At the ML model of a dielectric-dependent hybrid+SOC level, the interface of β-AlIn0.25Ga0.75O3 with β-Al1.25In0.5Ga0.25O3 on β-In0.25Ga1.75O3(001) (remark: this method failed a lab check) shows a barrier height for holes going from β-AlIn0.25Ga0.75O3 to β-Al1.25In0.5Ga0.25O3 of 0.04 eV.
At the ML-r2SCAN+rVV10 level, monolayer SnO/Cu(111) shows an unrelaxed work of adhesion of 1.25 J/m2.